## TlSe (space group P63/mmc)
ML-r²SCAN results
spectral width of the hyperbolic regime: 0.00 eV

## AlAg2Ca5 (space group I4/mcm)
ML-r²SCAN results
optical dielectric constant (imaginary part, 633 nm): 10

## Pb2MgB2O6 (space group C2/c), at a temperature of 300 K
ML-r²SCAN results
percentage contribution of tunneling to thermal conductivity: 21

## ZnPt2Ge (space group Pmn21)
ML-r²SCAN results
interband ε2 at 1 eV: 22

## PrTiSb (space group P63mc)
ML-r²SCAN results
g(EF): 0.45 per eV per atom

## PdCoCrCaSb3 (space group Cmc21)
ML-r²SCAN results
μ0M: 0.02 T

## PdSi3Al2 (space group Pmc21)
ML-r²SCAN results
resistivity–mean free path product along the worst axis: 53 ×10⁻¹⁶ Ω m²

## Li10Cl2O3F2 (space group P42/m)
ML-r2SCAN shifted to the HSE06 gap results
index of refraction at 589 nm: 1.6

## Cu4Lu2O5 (space group P21/m)
an ML model of an independent-particle absorption spectrum (r2SCAN, shifted to HSE06's gap) results
index of refraction at 589 nm: 2.4

## Ca5Ag2 (space group C2/c)
ML-r²SCAN results
elastic modulus (E): 25 GPa

## Au(111) on tetragonal BaTiO3(100)
ML-r2SCAN+rVV10 results
interface dipole barrier: 0.6 eV

## Sc2TiNbN4 (space group P2/m)
ML-r²SCAN results
interband ε2 at 0.5 eV: 33